Estimated by a model fitted to DFT

alpha-Al2O3, La on the Al sublattice and a single Nb atom replacing Al on neighbouring sites / ML-predicted HSE06 / energy released by the reaction La_Al(0) + Nb_Al(+1) → La_Al–Nb_Al(+1): 0.31 eV